# Learned estimates of DFT results for real and hypothetical materials (not simulated directly)

ML-r²SCAN predicts that HoPdBi in F-43m has a plasma frequency of 0.8 eV.
ML-r²SCAN predicts that Rh7Ga in #225 has a plasma frequency of 7.1 eV.
ML-r²SCAN gives Sr2Pt3AgZn4 in #115 a plasma frequency of 4.4 eV.
ML-r²SCAN gives Sc8RhIr2 in #12 a plasma frequency of 2.0 eV.
ML-r²SCAN gives NiMg5S8 in #216 a plasma frequency of 1.3 eV.
ML-r²SCAN gives Tb2NiB10 in #55 a plasma frequency of 3.2 eV.
ML-r2SCAN, from the Fermi surface gives ZrCoFe in #129 a mean plasma frequency of 3.6 eV.
ML-r²SCAN predicts that Mg20Ga16Co3Rh in #123 has a plasma frequency of 5.0 eV.
ML-r²SCAN gives ScAl7Zn3Ag6Ir5 in #6 a plasma frequency of 4.2 eV.
ML-r²SCAN predicts that La3CoNi in #12 has a plasma frequency of 2.2 eV.
ML-r²SCAN gives NbSnSb in #70 a plasma frequency of 2.5 eV.
ML-r²SCAN gives CaGa2Pd4Zn in #166 a plasma frequency of 6.0 eV.
ML-r²SCAN predicts that MgTa2Ir3 in #123 has a plasma frequency of 5.8 eV.
ML-r²SCAN predicts that SrGa3Fe4 in #123 has a plasma frequency of 4.0 eV.
ML-r²SCAN predicts that ZnCr4InFe20 in I4mm has a plasma frequency of 2.9 eV.
ML-r²SCAN gives La4Zn3Sn in #166 a plasma frequency of 2.8 eV.
ML-r²SCAN gives Sr5IrAu2 in #15 a plasma frequency of 2.0 eV.
ML-r²SCAN gives Ca3Mn4P4 in #217 a plasma frequency of 1.1 eV.
ML-r2SCAN, from the Fermi surface predicts that CoAl3 in Pnma has a mean plasma frequency of 3.2 eV.
ML-r²SCAN gives Cu2SiPt2Au3 in P-1 a plasma frequency of 5.4 eV.
ML-r²SCAN predicts that Ca13Mg2Al3Ga4Cu in #123 has a plasma frequency of 3.0 eV.
ML-r2SCAN+rVV10 gives Y6CdTe3Se2 in #12 a plasma frequency of 2.9 eV.
ML-r²SCAN gives Tm3Tc3Ga2Si in #189 a plasma frequency of 2.9 eV.
ML-r2SCAN, from the Fermi surface gives Mg2Zr7InB6P3Ru15 in #160 a mean plasma frequency of 2.5 eV.